Approximate values from a learned model for materials that may not exist (not simulated directly):

Na2Pb3I8 (C2/m) | ML-r2SCAN | r2SCAN gap without the coupling: 3.0 eV
NaMgMoN3 (I-4c2) | ML-r2SCAN | r2SCAN gap without the coupling: 1.8 eV
Ce3Lu3ZrPtO13 (P2_1) | ML-r2SCAN | r2SCAN gap without the coupling: 0.8 eV
Ra2Bi2O2Te3 (C2/m) | ML-r2SCAN | r2SCAN gap without the coupling: 1.3 eV
Rb3CsBr4 (Cmmm) | ML-r2SCAN | r2SCAN gap without the coupling: 5.0 eV
In2LaSi2S7 (C2/m) | ML-r2SCAN | r2SCAN gap without the coupling: 1.8 eV
PdV2O6 (R3) | ML-r2SCAN | r2SCAN gap without the coupling: 1.0 eV
Cs3NaNp2S6 (C2/m) | ML-r2SCAN | r2SCAN gap without the coupling: 1.2 eV
KGe2As5O15 (C222) | ML-r2SCAN | r2SCAN gap without the coupling: 4.0 eV
Cs3PdH5 (P4/mbm) | ML-r2SCAN | r2SCAN gap without the coupling: 2.6 eV
Cs3CeIn3S8 (C2/c) | ML-r2SCAN | r2SCAN gap without the coupling: 1.4 eV
CsNaCdSe2 (I-4m2) | ML-r2SCAN | r2SCAN gap without the coupling: 1.9 eV
Li4La3BiS8 (R-3m) | ML-r2SCAN | r2SCAN gap without the coupling: 2.6 eV
C9H24Ga2N2 (P2/c) | ML-r2SCAN | r2SCAN gap without the coupling: 5.3 eV
Cs2Li14Sn3O14 (Immm) | ML-r2SCAN | r2SCAN gap without the coupling: 4.0 eV
Cs4Tl3ScO8 (R-3m) | ML-r2SCAN | r2SCAN gap without the coupling: 1.4 eV